Crystal	Symmetry	Case	Functional	Median lifetime (heat carriers) [ps]
monoclinic SrReN2	P2_1/c	at T = 300 K	ML-r²SCAN	10.5
CdV2(As2O7)2	P-1	at 300 K	ML-r2SCAN+U	1.78
cubic Na2LiNb3Bi6O18	Pa-3	at T = 300 K	ML-r2SCAN+U	6.3
orthorhombic strontium thioaluminate	Cccm	at T = 300 K	ML-r²SCAN	6.2
trigonal SrBi2O6	P-31m	at T = 300 K	ML-r²SCAN	14.5
monoclinic CeThTi6O16	Cm	at T = 300 K	ML-r²SCAN	2.68
rhombohedral La2CoAlO6	R-3	at T = 300 K	ML-r²SCAN	2.61
LiCuAl2S4	I-4	at 300 K	ML-r²SCAN	46
monoclinic SrCO2	C2	at T = 300 K	ML-r²SCAN	4.4
monoclinic In3AsTe3	Cm	at T = 300 K	ML-r2SCAN+rVV10	19.9
SrSeCl6	P-1	at 300 K	ML-r²SCAN	2.78
Cs2SmYS4	Pmma	at 300 K	ML-r²SCAN	11.7
orthorhombic GaSbS3	Pnma	at T = 300 K	ML-r2SCAN+rVV10	8.1
hexagonal FrMgH3	P6_3/mmc	at T = 300 K	ML-r²SCAN	43
cubic Ba8Ca4Te9Se3	I-43m	at T = 300 K	ML-r2SCAN+rVV10	10.4
orthorhombic Cd3Zn2TeSe4	Imm2	at T = 300 K	ML-r2SCAN+rVV10	35.3